Estimates, from a fitted model

Columns: ML-estimated band gap [eV]; ML-estimated Debye θ [K]
TmNaTe2: 2.26, 191
Se0.99Zr0.01: 1.82, 151
BaGa2SnS6: 2.88, 251
Al0.1Ga0.9N: 3.55, 638
La1.07Ti0.93O2.28N0.66: 2.39, 483
Tl0.7Na0.3AsSe2: 1.51, 156
Na0.2Tl0.8PPbSe4: 1.67, 144
P21/c TeH3Cl3O: 3.23, 182
YCl0.25I0.75O4: 4.20, 313
P21 Zn2WMoO7: 2.54, 397
BaTa2V1.98P0.02O11: 2.41, 350
P21/m LaHo3S6: 2.35, 282
Sr1.9Bi0.1CO4: 4.44, 357
CuZn0.9Mn0.1O2: 1.99, 392
CsLa0.05Gd0.95ZnTe3: 2.09, 146
Ba0.95Cu0.05TiF6: 4.48, 315
GaSb0.27As0.73: 0.91, 317
LuP3N6: 4.23, 580
Ca3CrN2.25P0.75: 0.73, 453
P-4m2 Ba(AsF6)2: 7.78, 213
Ga0.9In0.1TaO4: 4.56, 485
Sn0.46Ge0.54S: 1.37, 242
I-4 CdMg(SeCN)4: 3.66, 172
La13Se17Br3: 2.30, 230
Na0.71K0.29Se: 1.60, 202
IrK6N9O18: 2.27, 229
LuNaTe2: 2.30, 187
KSr0.02ScEu0.98Se3: 1.74, 220
Pr0.75Dy0.25ClO: 4.71, 312
CsCdHg3In5S12: 2.12, 187
Bi2ClI0.5Br0.5O2: 2.12, 173
Al5In2As7: 2.05, 333